Please note that all values here are machine-learned estimates of the indicated method's results, not actual calculations or measurements. Some random noise has been added.

When the C_Si substitutional defect at the boundary between SiGe(110) and a film of V3Ge (remark: an idealized interface) is treated with ML-estimated r2SCAN, the segregation energy (dopant energy at the best interface site minus that inside the semiconductor) is about -1.1 eV.
The ML-estimated r2SCAN data give the work of separation (relaxed, with the impurity staying on whichever surface gives the lower energy) for Ni(111) on ZrO2(101) (tetragonal zirconia structure) with 1.3e15 atoms/cm² of H where the two meet (remark: not checked against measurements) as 0.3 J/m2.
ML-estimated HSE06 | B at an interstitial site and Na on the Ti sublattice in adjacent positions in the SrTiO3 lattice | pair stabilization energy (energy saved by combining two neutral defects into a neutral complex) | 5.5 eV
With exchange and correlation described by ML-estimated HSE06, the pairwise binding energy for the nearest-neighbour configuration of one Ag atom in place of a host Sr atom and the Mo_Ti substitutional defect in SrTiO3 (I4/mcm) (remark: all defects neutral) is about 1.02 eV.
The ML-estimated HSE06 prediction for the trap binding energy (last interstitial only, all species neutral, positive if trapped) of the dopant-decorated vacancy Sb2V in Ge (Fd-3m) with the Ru interstitial attached is 3.0 eV.
The ML-estimated r2SCAN+rVV10 relaxed work of separation (impurity left on the energetically preferred surface) for Co(0001) deposited over 0.21 ML of B on wurtzite-type AlN(10-10) (remark: this method failed its lab check) is 3.0 J/m2.
We consider the vacancy-dopant cluster TeGa3V in germanium, for which the ML-estimated HSE06 vacancy-dopant cluster binding energy (amount by which the neutral cluster lies below all its isolated neutral parts) is 4.11 eV.
According to ML-estimated r2SCAN, the solute segregation energy (energy with the dopant at its preferred interface site less that with it in the semiconductor) for Ga occupying one Si site at the interface between Yb (fcc) and Si(001) (remark: an idealized interface) equals -1.1 eV.
Result for a substitutional N atom and Pt substituting for C side by side in diamond, ML-estimated HSE06 level, pair binding energy (neutral charge states, negative if unbound): 4.19 eV.
ML-estimated r2SCAN | an interface between Au (fcc) and Si(001) containing interstitial Ru (remark: an idealized interface) | interface segregation energy | about -1.3 eV
The entry for O occupying one N site adjacent to Sc at an interstitial site in bulk hexagonal BN records the ML-estimated HSE06 binding energy (energy released when two neutral defects form a neutral pair) as about 1.06 eV.
Based on ML-estimated r2SCAN+rVV10, the work of separation for a layer of V(110) on a substrate of polar orthorhombic hafnia-type ZrO2(110) with 2.7e14 atoms/cm² of Mg sandwiched between them (remark: this method failed a lab check: a work of adhesion's change between two substrates) is estimated at about 2.36 J/m².
ML-estimated r2SCAN puts the bulk-to-interface segregation energy for the Pb (fcc)/Si(110) heterointerface hosting the S_i defect (remark: an idealized interface) at -3.29 eV.
Going by ML-estimated r2SCAN, the relaxed adhesion energy (work per area to split the interface, minimized over which surface keeps the impurity) for an interface holding F at a dose of 6.7e14 cm^-2 between Co(0001) and rhombohedral oxyfluoride-type YOF(0001) (remark: not checked against measurements) should be about 0.5 J/m2.
Note that the ML-estimated HSE06 pair binding energy (neutral charge states, negative if unbound) for a defect pair in Ge with a single Mg atom replacing Ge next to one Cd atom in place of a host Ge atom is about 0.9 eV.
According to ML-estimated HSE06, the neutral-state binding energy for substitutional Zr on the Si site next to the Sr_Ge substitutional defect in SiGe equals about 2.5 eV.
